Estimates, from a fitted model

For TlNi3: ML-estimated resistivity ≈ 57 μΩ·cm
For La0.5Ce0.5NiTl4: ML-estimated resistivity ≈ 232 μΩ·cm
For ErNi2As2: ML-estimated resistivity ≈ 68 μΩ·cm